Estimates for ideal, clean interfaces

At the ML-estimated r2SCAN+rVV10 level, tetragonal AgInSe2(101) with an orthorhombic Nb2C(100) overlayer (remark: this method failed a lab check: work of separation) shows a work of separation of 2.43 J/m².
According to ML-estimated r2SCAN+rVV10, P63/mmc ScTe(10-10) on I4/mmm Mn2Au(110) has a work of separation of 0.92 J/m².
At the ML-estimated r2SCAN+rVV10 level, zinc-blende ZnTe(110) with an orthorhombic Sr2SnS4(100) overlayer shows a work of separation of 0.65 J/m².
According to ML-estimated r2SCAN+rVV10, rhombohedral Al2O3(11-23) with an orthorhombic HfSi(110) overlayer (remark: this method failed a lab check: work of separation) has a work of separation of 1.6 J/m².